Estimates from a network trained on simulations for known or invented materials (not calculations).

ML-r²SCAN+U gives Ba2MgTi3Mn2O13 [C2/m] a S-wave velocity VS of 3.75 km s⁻¹.
ML-r²SCAN+U gives Ba2FeF7 [P21/c] a S-wave velocity VS of 2.26 km s⁻¹.
ML-r²SCAN predicts that MgPt2Si [Fm-3m] has a S-wave velocity VS of 1.48 km s⁻¹.
ML-r²SCAN gives LaMg5Ge2 [Immm] a S-wave velocity VS of 3.10 km s⁻¹.
ML-r²SCAN predicts that CaRhSb [Pnma] has a S-wave velocity VS of 2.33 km s⁻¹.
ML-r²SCAN gives Pd2GeP [Pmc21] a S-wave velocity VS of 2.24 km s⁻¹.
ML-r²SCAN gives Mg6Cd3In [P21/m] a S-wave velocity VS of 2.04 km s⁻¹.
ML-r²SCAN gives V2Mo [I4/mmm] a S-wave velocity VS of 2.21 km s⁻¹.
ML-r²SCAN predicts that CaPt4Si2 [P42/mnm] has a S-wave velocity VS of 2.14 km s⁻¹.
ML-r²SCAN predicts that MnFeRh4Al2 [P4/mmm] has a S-wave velocity VS of 3.58 km s⁻¹.
ML-r²SCAN gives Mg3TiNb3Si2Pd [Cm] a S-wave velocity VS of 3.44 km s⁻¹.
ML-r²SCAN predicts that TiTe3N4 [Pm-3m] has a S-wave velocity VS of 2.97 km s⁻¹.
ML-r²SCAN predicts that V3W5Cu2 [P21/m] has a S-wave velocity VS of 2.61 km s⁻¹.
ML-r²SCAN predicts that Pt2Au [Cmcm] has a S-wave velocity VS of 1.39 km s⁻¹.
ML-r²SCAN predicts that GdNi2Ge2 [Cm] has a S-wave velocity VS of 2.52 km s⁻¹.
ML-r²SCAN gives Mg2Ti12Pd5Rh5 [Immm] a S-wave velocity VS of 2.63 km s⁻¹.